Estimated by a model fitted to DFT

* Zr9S2(001) (I4_1/amd)/WB(001) (I4_1/amd) junction: surrogate r2SCAN+rVV10 work of separation 4.1 J m-2
* TiIr3(100) (Pm-3m)/Pd2Ge(10-10) (P-62m) junction: surrogate r2SCAN+rVV10 work of separation 4.48 J m-2
* Mo5Si3(110) (I4/mcm)/Ta3Al2C(100) (P4_132) junction: surrogate r2SCAN+rVV10 work of separation 4.42 J m-2
* Li3NbO4(110) (I-43m)/BaTiO3(110) (P4mm) junction: surrogate r2SCAN+rVV10 work of separation 0.88 J m-2
* Pd16S7(110) (I-43m)/Hf2Te(001) (C2/m) junction: surrogate r2SCAN+rVV10 work of separation 2.27 J m-2
* Y2C3(100) (I-43d)/YSe(100) (Fm-3m) junction: surrogate r2SCAN+rVV10 work of separation 1.34 J m-2
* YGa2(10-11) (P6/mmm)/NbN(10-11) (P-6m2) junction: surrogate r2SCAN+rVV10 work of separation 3.12 J m-2
* Im-3m V(110) on Pnma YAlO3(001): surrogate r2SCAN+rVV10 (remark: this method failed a lab check: work of separation) work of separation 2.34 J m-2
* Mo(110) (Im-3m)/Ag2O(110) (Pn-3m) junction: surrogate r2SCAN+rVV10 (remark: this method failed a lab check: work of separation) work of separation 4.48 J m-2
* NdTe(100) (Fm-3m)/AuZn(100) (Pm-3m) junction: surrogate r2SCAN+rVV10 work of separation 1.67 J m-2
* HoTl(111) (Pm-3m)/Cu(100) (Fm-3m) junction: surrogate r2SCAN+rVV10 work of separation 2.39 J m-2
* AgMg(110) on a CaTiO3(001) substrate: surrogate r2SCAN+rVV10 (remark: this method failed a lab check: a work of adhesion's change between two substrates) work of separation 1.09 J m-2
* Ag2F(10-10) (P-3m1)/CoAl(110) (Pm-3m) junction: surrogate r2SCAN+rVV10 work of separation 2.15 J m-2
* Co2Al9(101) (P2_1/c)/Y2C(0001) (R-3m) junction: surrogate r2SCAN+rVV10 work of separation 2.57 J m-2
* TiTe2(0001) (P-3m1)/MgMoN2(0001) (P6_3/mmc) junction: surrogate r2SCAN+rVV10 (remark: this method failed a lab check: work of separation) work of separation 1.35 J m-2
* BaS(100) (Fm-3m)/Li2Te(110) (Fm-3m) junction: surrogate r2SCAN+rVV10 work of separation 0.58 J m-2